Estimates, from a fitted model

Worth remembering: FeHo6Se2 has an ML-estimated Debye temperature of 219 K.
HgPPd5's room-temperature ML-estimated Debye temperature θ_D is 271 K.
Figure 3. Structure of Ba2Si3Pt, whose ML-estimated Debye temperature is 246 K.
Cd2Zn4Sm is described by an ML-estimated Debye temperature θ_D of 330 K.